Approximate values: calculated results with some random noise added.

We report the approximate r²SCAN E(2-/-) - E_VBM for a defect pair of substitutional B on the Si site and substitutional B on the C site in 4H-SiC (P63mc) as about 1.5 eV.
Applied to a defect pair of an O interstitial and substitutional As on the Si site in zinc-blende Si0.5Ge0.5 (long-range-ordered alloy) (remark: As_Si–O_i(+1) can rearrange into a lower defect), approximate HSE06 gives the pairing energy (neutral defects, positive = bound) as 0.17 eV.
Method: approximate r²SCAN; property: unrelaxed work of adhesion; structure: a crystalline AuTc/ZrO2 stack, with 7 O/nm² at the interface (remark: a learned potential made the glass); value: 2.87 J m-2.
The approximate LDA (VASP, on a learned potential's structure, mesh ang: 32) prediction for the segregation energy normalised per defect of a Σ = 3 (111) boundary in molybdenum with carbon occupying interstice 1 (2-fold cell) is about -2.76 eV.
Our approximate HSE06 estimate of the pairing energy (E_F = E_v + E_g/2, positive = bound) for Si on Al's site next to a vacancy of Al in theta-Al2O3 (C2/m) (remark: v_Al(-3) may not be converged) is 1.78 eV.
Approximate HSE06 | diffusion of Zn-site Si via Zn vacancies in ZnSe (net charge 0) | energy of the highest saddle point for an impurity jump | 2.55 eV
[approximate HSE06] The pairing energy (neutral defects, positive = bound) for S on As's site next to Sn on Ga's site in zinc-blende GaAs (F-43m) is 1.05 eV.
For AlP0.3125Sb0.6875/AlSb on InAs(001), approximate HSE06 + spin-orbit coupling gives the conduction band offset E_c(AlSb) − E_c(AlP0.3125Sb0.6875) as about 0.2 eV.
With exchange and correlation described by approximate r²SCAN+rVV10 with HSE06 band edges, the conduction band offset E_c(MoS2) − E_c(GaAs) for the MoS2(0001) (R3m)/GaAs(110) (F-43m) interface is about -0.2 eV.
Based on approximate r²SCAN (VASP, relaxed, k points: 4, spin orbit: False), the change in electron Schottky barrier height for In substituting for Si in plane 3 (site 2, 4 Si neighbors) at the a-Ti0.50Si0.50/Si interface, sample 1 is estimated at about 0.46 eV.
